Properties predicted by machine learning for real and hypothetical materials.

When potassium silver sulfide (KAg5S3) in Pmma is calculated with ML-r²SCAN, the electron density-of-states effective mass is 0.22 m₀. When Si13P2H18C5O3 in Cc is calculated with ML-r²SCAN+rVV10, the electron density-of-states effective mass is 3 m₀. When TlTaBr6 in C2/c is calculated with ML-r²SCAN+rVV10, the electron density-of-states effective mass is 2.6 m₀. When C8H12ClLi3Te in P-1 is calculated with ML-r²SCAN+rVV10, the electron density-of-states effective mass is 4 m₀. We ran ML-r²SCAN on NaGdP4O12 in P21 and found that its electron density-of-states effective mass is 36 m₀. When CsTlU2S5 in I4/mcm is calculated with ML-r²SCAN, the electron density-of-states effective mass is 6 m₀. We ran ML-r²SCAN on CsRbY4Pd2F12 in C2/c and found that its electron density-of-states effective mass is 10 m₀. When Gd3Rh5O12 in I-43m is calculated with ML-r²SCAN, the electron density-of-states effective mass is 5 m₀.